# Estimates from a network trained on simulations for known or invented materials

Formula, Symmetry, System, Theory, Remark, Result
WMg3N4, "Pmn21, #31", "substitutional C on the N site, in the growth that favours it most", ML-r2SCAN with HSE06 band edges, further charges may be stable, formation energy for E_F in the middle of the band gap 1.86 eV
GaN (gallium mononitride), "P63mc, #186", substitutional Co on the Ga site, "an ML model of the study of a defect (r2SCAN, against HSE06's band edges)", further charges may be stable, "defect formation energy for a midgap Fermi level, minimized over the allowed atomic chemical potentials 2.39 eV"
ScSi3N5, "Pnma, #62", "substitutional S on the N site, in the growth that favours it most", ML-r2SCAN with HSE06 band edges, further charges may be stable, formation energy for E_F in the middle of the band gap 1.93 eV
AgInS2, Pna21, interstitial C, "an ML model of the study of a defect (r2SCAN, against HSE06's band edges)", further charges may be stable, "defect formation energy for a midgap Fermi level, minimized over the allowed atomic chemical potentials 3.76 eV"
Ti3Mg2O8, "P63mc, #186", "H in an interstitial position, in the growth that favours it most", ML-r2SCAN with HSE06 band edges, further charges may be stable, formation energy for E_F in the middle of the band gap -0.66 eV
LaSiBO5 stillwellite, "P31, #144", "substitutional C on the O site, in the growth that favours it most", ML-r2SCAN with HSE06 band edges, further charges may be stable, formation energy for E_F in the middle of the band gap 3.66 eV
Zn4Se3S, "R3m, #160", "substitutional Ce on the Zn site, in the growth that favours it most", ML-r2SCAN with HSE06 band edges, further charges may be stable, formation energy for E_F in the middle of the band gap 1.46 eV
Zn3Mg2TeS4, "P1, #1", "native Zn interstitial, in the growth that favours it most", ML-r2SCAN with HSE06 band edges, further charges may be stable, formation energy for E_F in the middle of the band gap 2.08 eV
AgI (silver monoiodide), "P63mc, #186", H in an interstitial position, "an ML model of the study of a defect (r2SCAN, against HSE06's band edges)", further charges may be stable, "defect formation energy for a midgap Fermi level, minimized over the allowed atomic chemical potentials 2.09 eV"
UCs2Te3, "C2/m, #12", "substitutional Nb on the U site, in the growth that favours it most", ML-r2SCAN+rVV10 with HSE06 band edges, further charges may be stable, formation energy for E_F in the middle of the band gap 1.24 eV
YSbSe3, "P21/m, #11", "substitutional C on the Sb site, in the growth that favours it most", ML-r2SCAN+rVV10 with HSE06 band edges, further charges may be stable, formation energy for E_F in the middle of the band gap 2.67 eV
AlTl4Br3Cl4, "P63, #173", substitutional S on the Cl site, "an ML model of the study of a defect (r2SCAN+rVV10, against HSE06's band edges, with one trapped carrier's self-interaction removed)", further charges may be stable, "defect formation energy for a midgap Fermi level, minimized over the allowed atomic chemical potentials 0.31 eV"
Sn7GeO16, "Immm, #71", "substitutional Al on the Ge site, in the growth that favours it most", ML-r2SCAN with HSE06 band edges, further charges may be stable, formation energy for E_F in the middle of the band gap 1.25 eV
BeHgTe2, "P-42c, #112", F in an interstitial position, "an ML model of the study of a defect (r2SCAN+rVV10, against HSE06's band edges)", further charges may be stable, "defect formation energy for a midgap Fermi level, minimized over the allowed atomic chemical potentials 1.42 eV"
Ta4Zr3O16, "P-4m2, #115", "H in an interstitial position, in the growth that favours it most", ML-r2SCAN with HSE06 band edges, further charges may be stable, formation energy for E_F in the middle of the band gap -0.03 eV
PbZrO4, P2/c, interstitial H, "an ML model of the study of a defect (r2SCAN+rVV10, against HSE06's band edges, with one trapped carrier's self-interaction removed)", further charges may be stable, "defect formation energy for a midgap Fermi level, minimized over the allowed atomic chemical potentials -0.11 eV"
Cd2NSbO6, "Cm, #8", "N vacancy, in the growth that favours it most", ML-r2SCAN with HSE06 band edges, further charges may be stable, formation energy for E_F in the middle of the band gap 2.55 eV
Ga2Ca3P4, "C2/c, #15", H in an interstitial position, "an ML model of the study of a defect (r2SCAN+rVV10, against HSE06's band edges)", further charges may be stable, "defect formation energy for a midgap Fermi level, minimized over the allowed atomic chemical potentials 1.19 eV"
Sn4Ga2O11, "R3m, #160", "O vacancy, in the growth that favours it most", ML-r2SCAN+rVV10 with HSE06 band edges, further charges may be stable, formation energy for E_F in the middle of the band gap -0.72 eV
TaMgLaSrO6, "Pc, #7", "substitutional Mo on the Ta site, in the growth that favours it most", ML-r2SCAN with HSE06 band edges, further charges may be stable, formation energy for E_F in the middle of the band gap -0.14 eV
CdCu2GeSeS3, "Cm, #8", Be in an interstitial position, "an ML model of the study of a defect (r2SCAN, against HSE06's band edges)", further charges may be stable, "defect formation energy for a midgap Fermi level, minimized over the allowed atomic chemical potentials 2.81 eV"
MgCdSe2, "Pna21, #33", "substitutional Ho on the Cd site, in the growth that favours it most", ML-r2SCAN with HSE06 band edges, further charges may be stable, formation energy for E_F in the middle of the band gap 0.48 eV
As2Te3 (arsenic(III) telluride), "C2, #5", Li in an interstitial position, "an ML model of the study of a defect (r2SCAN+rVV10, against HSE06's band edges)", further charges may be stable, "defect formation energy for a midgap Fermi level, minimized over the allowed atomic chemical potentials 0.65 eV"
V3LaO9, "P21/m, #11", substitutional Br on the O site, "an ML model of the study of a defect (r2SCAN, against HSE06's band edges)", further charges may be stable, "defect formation energy for a midgap Fermi level, minimized over the allowed atomic chemical potentials 1.19 eV"